Estimates, from a fitted model

# ML-estimated volume per atom [Å³ per atom]; ML-estimated melting point T_m [kelvins]; ML-estimated Debye temperature [kelvin]
ZrSiS₄, 21.9 1476 319
K2Cs2Sm10O17, 17.22 2144 328
CuH₆Ti₄S₂O₁₄, 10.41 883 441
TlYSe₃, 27.9 1166 175
K₅AgI₂N₂, 30.0 830 172
BiH₁₀Ge₄Br₄NO, 17.53 458 168